{"formula": "Al3Zn12TePt8W3", "sg": "P6_3/mmc", "xc": "ML-r²SCAN", "mean linear thermal expansion at 300 K [ppm/K]": 10.0}
{"formula": "I4/mmm Rb2HgO2(101) on Fddd BaAg2P4(111)", "xc": "ML-r²SCAN+rVV10", "remark": "this method failed a lab check", "work of separation [J/m²]": 0.76}
{"formula": "amorphous As38Se54Te8", "xc": "ML-r²SCAN with HSE06's shift", "remark": "a learned potential made the glass; this method failed a lab check", "predicted Tauc gap [eV]": 1.37}
{"formula": "Cu (110)/hexagonal BP (10-10) contact", "xc": "ML-r²SCAN+rVV10 with HSE06 band edges", "remark": "this method failed a lab check", "electron barrier [eV]": 1.27}
{"formula": "PbTaS3 (101) surface", "sg": "Pnma", "xc": "ML-r²SCAN", "work function [eV]": 4.36}
{"formula": "BeV2O2F8", "sg": "P-1", "xc": "ML-r²SCAN and r²SCAN+rVV10", "electronic permittivity": 2.40}
{"formula": "Ra3Ga3Ge2SbO14", "sg": "P321", "case": "neutral O vacancy, O-rich", "xc": "ML-r²SCAN", "defect formation energy [eV]": 3.59}
{"formula": "BaPd2Si2", "sg": "I4/mmm", "xc": "ML-r²SCAN", "phonon-limited resistivity at 300 K [μΩ cm]": 33.5}
{"formula": "non-crystalline 80.4SnO2·13.8MgO·5.8Nb2O5", "xc": "ML-r²SCAN+rVV10", "remark": "a learned potential made the glass", "density [g/cm³]": 6.06}
{"formula": "Cu(111) on NaTaO3(010) (orthorhombic perovskite structure)", "xc": "ML-r²SCAN+rVV10", "remark": "this method failed a lab check", "work of separation [J/m²]": 0.61}
{"formula": "Pd8In", "sg": "I4/mmm", "xc": "ML-r²SCAN", "bulk modulus [GPa]": 176}
{"formula": "Ga2MgGeO6", "sg": "R-3", "xc": "ML-r²SCAN", "static permittivity": 11.6}
{"formula": "NaPdS2", "sg": "Cc", "xc": "ML-r²SCAN", "bulk modulus [GPa]": 36.2}
{"formula": "non-crystalline Ge61Te20Se19", "xc": "ML-HSE", "remark": "a learned potential made the glass", "predicted gap without tail states [eV]": 1.40}
{"formula": "monolayer HfSe2 on Y(0001)", "xc": "ML-r²SCAN+rVV10 with HSE06 band edges", "remark": "this method failed a lab check", "electron barrier [eV]": 0.17}
{"formula": "Zr13Fe2 (2-10) surface", "sg": "P-1", "xc": "ML-r²SCAN", "surface energy [J/m2]": 1.70}
{"formula": "Li2Ac3Gd3N7", "sg": "P2_1/m", "xc": "ML-r²SCAN", "shear modulus [GPa]": 66}
{"formula": "Ba2Ra3Bi5I5O10", "sg": "C2", "xc": "ML-r²SCAN", "predicted band gap [eV]": 2.35}
{"formula": "InTiSbO6 (100) surface", "sg": "P4_2nm", "case": "from the bulk band edges", "xc": "ML-r²SCAN", "ionization energy [eV]": 8.12}
{"formula": "β-(Al0.375Ga0.625)2O3–β-Al0.75In0.5Ga0.75O3 heterointerface, pseudomorphic on β-Al0.5In0.5GaO3(−201)", "xc": "an ML model of a dielectric-dependent hybrid + spin-orbit coupling", "remark": "this method failed a lab check", "electron barrier from the first layer into the second [eV]": -0.19}
{"formula": "LiCaAsO4", "sg": "Pnma", "xc": "ML-r²SCAN", "electronic permittivity": 2.83}
{"formula": "AsEuPb", "sg": "P4/nmm", "case": "(201) surface", "xc": "ML-r²SCAN+rVV10", "work function [eV]": 3.62}
{"formula": "Ti2Ga on 3C-SiC(001)", "xc": "ML-r²SCAN", "interface energy [J/m²]": 1.58}
{"formula": "amorphous Si73La16B11 oxynitride with 45% N", "xc": "ML-r²SCAN+rVV10", "remark": "a learned potential made the glass", "formation energy [eV/atom]": -2.15}